Properties predicted by machine learning for known or invented materials

Compound  Space group  System  Theory  Remark  Result
hexagonal Ti2InN(0001)/cubic C(110), coincidence cell 2  -  -  ML-r2SCAN+rVV10 with HSE06 band edges  this method failed a lab check  ΦBn 4.41 eV
P42/n Ag4SiO4(110) on Fd-3m Si(111)  -  -  ML-r2SCAN+rVV10 with HSE06 band edges  -  Ev(Ag4SiO4) - Ev(Si) -0.69 eV
AmSr2K3O6  C2/m  -  ML-r2SCAN  -  formation energy -2.45 eV/atom
non-crystalline Te-Si-Ge-Se-As (16 at.% Si, 9 at.% Ge, 9 at.% Se and 8 at.% As, balance Te)  -  -  an ML model of a learned potential  -  mass density (ρ) 4.65 g/cm3
PtNi6  C2/m  (100)-oriented surface  ML-r2SCAN  -  vacuum work function 4.75 eV
VLaO4  I4_1/a  interstitial vanadium  ML-DD-RSH-CAM  further charges may be stable  ε(-1/0) − Ev 4.44 eV
amorphous In54Ga29Pt17 oxide  -  -  ML-r2SCAN+rVV10  a learned potential made the glass  elastic modulus (E) 106 GPa
amorphous Si73Hf27 oxynitride with 37% N  -  -  ML-r2SCAN+rVV10  a learned potential made the glass  elastic modulus (E) 130 GPa
Os(10-10)/BiOCl monolayer junction  -  -  ML-r2SCAN+rVV10  -  unrelaxed work of separation W_sep 0.63 J/m2
amorphous SiO2/HfO2 gate stack with 50% W–50% Yb oxide dipole layer  -  -  ML-r2SCAN  a learned potential made the glass; this method failed a lab check; the HfO2 is largely crystalline  Vth change -0.102 V
IrCaSb  Pnma  -  ML-r2SCAN  -  formation energy -0.77 eV/atom
Ag3Na4Br8  C2/m  -  ML-HSE06  -  estimated energy band gap 0.00 eV